Throughout this document, values are a machine-learned model's estimates of what the named functional would produce, not calculations or measurements. Some random noise has been added.

With ML-estimated HSE06, the pair binding strength (energy by which the neutral pair lies below its separate neutral constituents) for the 1NN complex of interstitial Cu with a single Zn interstitial in SiGe (F-43m) is 0.9 eV.
At the ML-estimated HSE06 level, the total binding energy for a vacancy decorated with two Si and one C on adjacent substitutional sites in germanium (remark: all defects neutral) is -0.2 eV.
What does ML-estimated HSE06 give for the pair binding energy of a defect pair in SiGe with the W_Si substitutional defect next to one Ag atom in place of a host Si atom (remark: all defects neutral)? 0.7 eV.
The value we adopt for the ML-estimated HSE06 defect binding energy (pair and separate parts all uncharged, positive means bound) of a single vanadium interstitial and N substituting for Ge in adjacent positions in the germanium lattice is 3.2 eV.
For a system consisting of Cd at a site normally held by Si next to Re substituting for Si in SiGe, ordered as zinc blende (the real alloy is random), the ML-estimated HSE06 binding energy (drop in energy from two distant neutral defects to one neutral pair) is 0.46 eV.
